Neural-network predictions:

BaTa2Sb2 in I4/mmm by ML-r²SCAN -> plasma frequency 3.32 eV
Ba4MgBi3O12 in C2/m, #12 by ML-r²SCAN -> plasma frequency 1.89 eV
Ce5AmN6 in C2/m, #12 by ML-r²SCAN -> plasma frequency 1.55 eV
Nb8Ru in I4/mmm, #139 by ML-r²SCAN -> plasma frequency 6.13 eV
Hf10InP5 in P2/m, #10 by ML-r²SCAN -> plasma frequency 2.38 eV
Y2CuZn3Ge4 in C2/m, #12 by ML-r²SCAN -> plasma frequency 3.84 eV
Mn3FeRh4 in C2/m, #12 by ML-r²SCAN -> plasma frequency 3.60 eV
La5MgAl3Ga13Pd2 in Cm, #8 by ML-r²SCAN -> plasma frequency 3.04 eV
MgPd3As in C2/m, #12 by ML-r²SCAN -> plasma frequency 3.89 eV
Sc2Ir3ZnSi4 in P-4m2 by ML-r²SCAN -> plasma frequency 4.35 eV
Sc3Cu2Zn4 in C2/m, #12 by ML-r²SCAN -> plasma frequency 4.40 eV
Li6CdBi5 in P2/m by ML-r²SCAN+rVV10 -> plasma frequency 5.92 eV
La2Nb3Ir2 in C2/m, #12 by ML-r²SCAN -> plasma frequency 3.30 eV
La3Mn2Ge7 in Cm, #8 by ML-r²SCAN -> plasma frequency 1.95 eV
Ca3Pt2 in P-3m1, #164 by ML-r²SCAN+rVV10, from the Fermi surface -> mean plasma energy ħω_p 3.35 eV
NaScNbCdSb2 in P1 by ML-r²SCAN -> plasma frequency 1.86 eV